Estimates for ideal, clean interfaces

{"compound": "hexagonal Re(10-11) with a hexagonal Ti3Se4(10-10) overlayer", "method": "estimated r2SCAN+rVV10", "work of separation per unit area [J m⁻²]": 2.24}
{"compound": "413 MAX phase AlTi4N3(0001) with an anti-ThCr2Si2-type Gd2BiO2(103) overlayer", "method": "estimated r2SCAN+rVV10", "work of separation per unit area [J m⁻²]": 3.06}
{"compound": "monoclinic Ni3Sn4(100) with a hexagonal AuSn(10-11) overlayer", "method": "estimated r2SCAN+rVV10", "work of separation per unit area [J m⁻²]": 2.2}
{"compound": "rhombohedral Ba3Nb2O8(01-12) with an orthorhombic CaZrO3(001) overlayer", "method": "estimated r2SCAN+rVV10", "work of separation per unit area [J m⁻²]": 1.31}
{"compound": "tetragonal BaS3(100) with an orthorhombic Ag2BaSnSe4(010) overlayer", "method": "estimated r2SCAN+rVV10", "work of separation per unit area [J m⁻²]": 0.49}
{"compound": "orthorhombic Ru5Si3(010) with an orthorhombic ScSi(010) overlayer", "method": "estimated r2SCAN+rVV10", "work of separation per unit area [J m⁻²]": 4.05}
{"compound": "Im-3m Cs(100) on Pm-3m CuAu3(100)", "method": "estimated r2SCAN+rVV10", "work of separation per unit area [J m⁻²]": 1.3}
{"compound": "hexagonal WN(0001) with a trigonal PtSe2(0001) overlayer", "method": "estimated r2SCAN+rVV10", "work of separation per unit area [J m⁻²]": 1.95}
{"compound": "Cmcm Zr3AlN(001) on Fm-3m KCl(100)", "method": "estimated r2SCAN+rVV10", "remark": "this method failed a lab check: work of separation", "work of separation per unit area [J m⁻²]": 0.46}
{"compound": "zinc-blende AlSb(111)B with a cubic GaSb(111)A overlayer", "method": "estimated r2SCAN+rVV10", "work of separation per unit area [J m⁻²]": 2.08}
{"compound": "Sn(100) on MoB2(01−12)", "method": "estimated r2SCAN+rVV10", "remark": "this method has passed no lab check, and failed one on pairs that react", "interface separation energy [J m⁻²]": 2.23}
{"compound": "tetragonal Ta2Se(001) with a WC-type MoP(10-11) overlayer", "method": "estimated r2SCAN+rVV10", "work of separation per unit area [J m⁻²]": 1.11}
{"compound": "cubic ScAl3(100) with a tetragonal Hf2Si(001) overlayer", "method": "estimated r2SCAN+rVV10", "work of separation per unit area [J m⁻²]": 3.96}
{"compound": "orthorhombic Ag2BaSnS4(010) with an orthorhombic ZrPtGe(001) overlayer", "method": "estimated r2SCAN+rVV10", "remark": "this method failed a lab check: work of separation", "work of separation per unit area [J m⁻²]": 1.79}
{"compound": "rhombohedral Al4C3(0001) with a 413 MAX phase AlTi4N3(0001) overlayer", "method": "estimated r2SCAN+rVV10", "remark": "this method failed a lab check: work of separation", "work of separation per unit area [J m⁻²]": 2.5}
{"compound": "hexagonal InGaO3(11-20) with a tetragonal CuAlSe2(110) overlayer", "method": "estimated r2SCAN+rVV10", "work of separation per unit area [J m⁻²]": 1.38}